At the ML-r2SCAN meta-GGA level, Cu2AgPO4 in P2/c (300 K) shows a monoisotopic lattice thermal conductivity of 1.33 W/m-K.
According to ML-r2SCAN meta-GGA, HfYLiNa3F11 in Pa-3 (300 K) has a monoisotopic lattice thermal conductivity of 1.08 W/m-K.
At the ML-r2SCAN meta-GGA level, Hf5O9S in P-1 shows a κL (avg., isotopically pure, 300 K, r2SCAN-BTE) of 6.7 W/m-K.
According to ML-r2SCAN meta-GGA, rubidium sodium aluminum phosphide (Rb2NaAlP2) in Ibam has a κL (avg., isotopically pure, 300 K, r2SCAN-BTE) of 2.45 W/m-K.
At the ML-r2SCAN meta-GGA level, Au2TlCaCs4Br17 in P1 shows a κL (avg., isotopically pure, 300 K, r2SCAN-BTE) of 0.240 W/m-K.
According to ML-r2SCAN meta-GGA, lutetium gallium telluride (Lu4Ga2Te9) in P2_1/c (300 K) has a monoisotopic lattice thermal conductivity of 0.68 W/m-K.
According to ML-r2SCAN meta-GGA, calcium aluminum hafnium oxide (CaAl2HfO6) in P4/mmm has a κL (avg., isotopically pure, 300 K, r2SCAN-BTE) of 8.5 W/m-K.
According to ML-r2SCAN meta-GGA, cesium gadolinium fluoride (Cs2GdF5) in Pnma (300 K) has a monoisotopic lattice thermal conductivity of 0.82 W/m-K.